Calculated results with some random noise added

We ran approximate HSE06 on La on Hf's site next to La on Hf's site in HfO2 (space group Pca21) and found that its complex binding energy (isolated defects minus complex) for E_F at midgap is -0.15 eV.